Estimates for ideal, clean interfaces

compound, functional, remark, ideal work of separation [J/m^2]
cesium(110) [Im-3m] with an Y5Ge3(10-10) [P63/mcm] overlayer, ML-r2SCAN+rVV10, -, 0.69
titanium nitride (001)–tungsten disilicide (110) interface, ML-r2SCAN+rVV10, "this method has passed no lab check, and failed one on pairs that react", 2.02